Machine-learning estimates, not calculations

{"formula": "sphalerite ZnTe", "case": "Al replacing Zn paired with interstitial vanadium", "xc": "ML-predicted HSE06 hybrid DFT", "remark": "shallow levels aren't counted", "donor level (+/0) above Ev [eV]": 1.76}
{"formula": "hexagonal La2O3", "sg": "P-3m1", "case": "Ti on La's site next to interstitial O", "xc": "ML-estimated HSE06 hybrid DFT", "E_bind (EF at the CBM, positive if bound) [eV]": 0.45}
{"formula": "zinc-blende ZnS", "case": "Cl–Cu complex (Cl_S–Cuᵢ)", "xc": "surrogate HSE06 hybrid DFT", "remark": "shallow levels aren't counted", "transition level (2+/0) above Ev [eV]": 2.32}
{"formula": "wurtzite AlN", "sg": "P63mc", "case": "As on N's site next to Ca on Al's site", "xc": "ML-HSE06 hybrid DFT", "remark": "shallow levels aren't counted", "acceptor level (0/-) above Ev [eV]": 2.34}
{"formula": "2H-MoS₂", "sg": "P6₃/mmc, no. 194", "case": "Sn–Y complex (Sn_Mo–Y_Mo)", "xc": "surrogate HSE06 hybrid DFT", "E_bind (Sn_Mo⁻ + Y_Mo⁻ → (Sn_Mo-Y_Mo)²⁻, positive if bound) [eV]": -0.06}
{"formula": "cubic CaF₂", "case": "La–Be complex (La_Ca–Beᵢ)", "xc": "ML-HSE06 hybrid DFT", "E_bind (neutral defects, positive if bound) [eV]": 0.38}
{"formula": "corundum (Al₂O₃)", "case": "Si–Na complex (Si_O–Naᵢ)", "xc": "surrogate HSE06 hybrid DFT", "remark": "shallow levels aren't counted", "transition level (7+/5+) above Ev [eV]": 1.17}
{"formula": "zinc-blende CdTe", "case": "Cd-vacancy-assisted migration of Cd-site Ca, charge state -2", "xc": "surrogate r2SCAN meta-GGA", "migration barrier [eV]": 1.24}
{"formula": "polar orthorhombic HfO₂", "case": "Hf-vacancy-assisted migration of Hf-site Y, charge state -5", "xc": "ML-predicted HSE06 hybrid DFT", "migration barrier [eV]": 2.72}
{"formula": "HfZrO₄", "sg": "Pc, no. 7", "case": "Ag–Sc complex (Ag_Zr–Sc_Hf), ordered arrangement of the alloy atoms", "xc": "ML-predicted HSE06 hybrid DFT", "E_bind (Ag_Zr³⁻ + Sc_Hf⁻ → (Ag_Zr-Sc_Hf)⁴⁻, positive if bound) [eV]": -0.31}
{"formula": "diamond cubic Si", "sg": "Fd3̄m, no. 227", "case": "F–Fe complex (Fᵢ–Feᵢ)", "xc": "surrogate HSE06 hybrid DFT", "E_bind (EF at midgap, positive if bound) [eV]": 0.53}
{"formula": "rhombohedral LaAlO3", "sg": "R-3c", "case": "C on La's site next to Mo on La's site", "xc": "ML-HSE06 hybrid DFT", "remark": "shallow levels aren't counted", "triple acceptor level (2-/3-) below Ec [eV]": 1.09}
{"formula": "tetragonal ZrO₂", "case": "Ag diffusing interstitially, charge state +1", "xc": "estimated r2SCAN meta-GGA", "migration barrier [eV]": 1.66}
{"formula": "MgO", "sg": "Fm3̄m, no. 225", "case": "Cd–Fe complex (Cd_Mg–Feᵢ)", "xc": "estimated HSE06 hybrid DFT", "E_bind (Cd_Mg⁰ + Feᵢ³⁺ → (Cd_Mg-Feᵢ)³⁺, positive if bound) [eV]": 0.18}
{"formula": "4H-SiC", "sg": "P6₃mc, no. 186", "case": "Cu–H complex (Cuᵢ–Hᵢ)", "xc": "ML-predicted HSE06 hybrid DFT", "E_bind (EF at midgap, positive if bound) [eV]": 0.79}
{"formula": "cubic BAs", "sg": "F-43m", "case": "interstitial Cu next to interstitial N", "xc": "ML-estimated HSE06 hybrid DFT", "E_bind (Cuᵢ⁺ + Nᵢ⁻ → (Cuᵢ-Nᵢ)⁰, positive if bound) [eV]": 1.39}